amorphous AlScO3 on Si3Ge by ML-r2SCAN with hybrid band edges (remark: a learned potential made the glass; this method failed a lab check) => CBM of AlScO3 relative to Si3Ge 2.01 eV
lanthanum tungsten oxide (La6WO12) (space group R-3), Br at the O position by ML-r2SCAN with HSE06 band edges (remark: further charges may be stable) => (+1/0) donor level above the valence band 3.61 eV
CdS(110) [F-43m]/NaCl(100) [Fm-3m] heterointerface by ML-r2SCAN+rVV10 with HSE06 band edges => VBM of CdS relative to NaCl 1.92 eV
amorphous Ni46Co27Mo27 by ML-r2SCAN (remark: a learned potential made the glass; the modulus is about 15% above a fully relaxed glass's) => tensile modulus 155 GPa
I-42d CuGaSe2(101) on Im-3 IrP3(110) by ML-r2SCAN+rVV10 with HSE06 band edges => VBM of CuGaSe2 relative to IrP3 -1.16 eV
K0.5Na0.5TaO3/PbTiO3 heterostructure (substrate: Ba0.5Pb0.5TiO3(001)) by an ML model of a dielectric-dependent hybrid + SOC (remark: this method failed a lab check) => VBM of K0.5Na0.5TaO3 relative to PbTiO3 -1.25 eV
film of W3Ti on Al2O3 by ML-r2SCAN (remark: a learned potential made the glass; this method failed a lab check) => effective work function 3.87 eV
Si/SiGe (28.125% Ge) heterostructure (substrate: Si0.25Ge0.75(001)) by ML-HSE06 + SOC (remark: this method failed a lab check) => VBM of Si relative to Si0.71875Ge0.28125 -0.13 eV
lithium palladium oxide (Li2PdO2) (space group Immm), H in an interstitial position by ML-DD-RSH-CAM (remark: further charges may be stable) => (+1/0) donor level above the valence band 2.65 eV
ZrS3 monolayer contacted by Ti2CCl2 by ML-r2SCAN+rVV10 with HSE06 band edges (remark: this method failed a lab check) => n-type Schottky barrier 0.23 eV
PrSc3Cl19O6F2 (space group C2/m) by ML-r2SCAN+rVV10 => formation energy from the elements -1.70 eV atom⁻¹
MnFe3(PO4)(SeO4)(OH)6 (space group R3m) by ML-r2SCAN+U and HSE06 => low-frequency dielectric constant 9.7
intermetallic CuMg6Au5 (space group Immm) by ML-r2SCAN => Drude plasma energy ħΩ_p 8.03 eV
C2/c Li3TaO4(001) on I4/mmm Bi2O2Se(101) by ML-r2SCAN+rVV10 with HSE06 band edges => VBM of Li3TaO4 relative to Bi2O2Se -2.46 eV
Ga2AsP(110) with a MoPt2Si3 overlayer by ML-r2SCAN => interfacial energy γ 0.89 J/m²
Ag2GeS3 (space group Cmc21), C at the Ge position by an ML model of the study of a defect (r2SCAN, against HSE06's band edges) (remark: further charges may be stable) => defect formation energy E_f (EF at midgap, most favorable chemical potentials) 1.69 eV